Values estimated by a neural network for possibly hypothetical materials (not first-principles results):

YScO₃(100) with a Sr₃P₂O₈(011̄2) overlayer | ML-r2SCAN+rVV10 with HSE06 band edges | VBO (film − the substrate): -0.8 eV
HfO₂(001) [Pbca] with a SrGd₂O₄(101) overlayer | ML-r2SCAN+rVV10 with HSE06 band edges (remark: 4f levels left out) | VBO (film − the substrate): 1.0 eV
F-43m GaSb(110) on P42/mnm SnO2(100), fit 2 | ML-r2SCAN+rVV10 with HSE06 band edges | VBO (film − the substrate): 3.4 eV
AgAlS₂(101) with a NaCl(100) overlayer | ML-r2SCAN+rVV10 with HSE06 band edges | VBO (film − the substrate): -2.3 eV
ScTaO₄(111̄) with a ZnSe(110) overlayer | ML-r2SCAN+rVV10 with HSE06 band edges | VBO (film − the substrate): 2.7 eV
AuI(001) with a MgI₂(0001) overlayer | ML-r2SCAN+rVV10 with HSE06 band edges | VBO (film − the substrate): -1.6 eV
Si(100) with a Tl₂O(0001) overlayer | ML-r2SCAN+rVV10 with HSE06 band edges | VBO (film − the substrate): -0.3 eV
rhombohedral Al₂O₃(0001) with a ZnAl₂S₄(111) overlayer, lattice match 2 | ML-r2SCAN+rVV10 with HSE06 band edges | VBO (film − the substrate): 2.0 eV
Ba₂ZnN₂(001) with a PbSe(100) overlayer | ML-r2SCAN+rVV10 with HSE06 band edges | VBO (film − the substrate): 0.0 eV
HfO₂(010) [Pbca] with a SrTiN₂(001) overlayer, lattice match 3 | ML-r2SCAN+rVV10 with HSE06 band edges | VBO (film − the substrate): 2.3 eV
GeSe(100) with a SiGe(110) overlayer | ML-r2SCAN+rVV10 with HSE06 band edges | VBO (film − the substrate): 0.4 eV
Ca₂ZnN₂(001) with a KF(100) overlayer | ML-r2SCAN+rVV10 with HSE06 band edges | VBO (film − the substrate): -6.2 eV
Fm-3m BaTe(100) on Fm-3m PbS(110) | ML-r2SCAN+rVV10 with HSE06 band edges | VBO (film − the substrate): -0.4 eV
Fm-3m CeO2(110) on F-43m InP(110) | ML-r2SCAN+rVV10 with HSE06 band edges | VBO (film − the substrate): -2.3 eV
CuGaSe₂(110) with a Cs₂HgO₂(001) overlayer | ML-r2SCAN+rVV10 with HSE06 band edges | VBO (film − the substrate): 0.8 eV
SnO(001) with a CaCrO₄(101) overlayer | ML-r2SCAN+rVV10 with HSE06 band edges | VBO (film − the substrate): -2.7 eV